ML-r2SCAN+rVV10 with HSE06 band edges gives the Mo(110)/AlGaN₂(010) [wurtzite (10-10)] interface, lattice match 2 (remark: this method failed a lab check) an electron barrier of 1.86 eV.

ML-r2SCAN+rVV10 with HSE06 band edges predicts that the fcc Co(100)/NdS₂(100) interface (remark: this method failed a lab check; 4f levels left out) has an electron barrier of -0.34 eV.

ML-r2SCAN+rVV10 with HSE06 band edges predicts that the Pd₃Te₂(010)/MgSe₂(100) interface (remark: this method failed a lab check) has an electron barrier of 1.55 eV.

ML-r2SCAN+rVV10 with HSE06 band edges predicts that the ScGe₂(010)/CaO(100) interface (remark: this method failed a lab check) has an electron barrier of 1.73 eV.